formula & symmetry & theory & zero point energy [meV/atom] \\
\hline
ScSiF₇ & P2₁, #4 & ML-r2SCAN & 69.8 \\
Sn₇TaW₈O₃₂ & P1, #1 & ML-r2SCAN & 64.4 \\
ZrGeTe₃ & R-3, #148 & ML-r²SCAN+rVV10 & 21.8 \\
SrCa₂GeS₄ & P3₁, #144 & ML-r2SCAN & 33.1 \\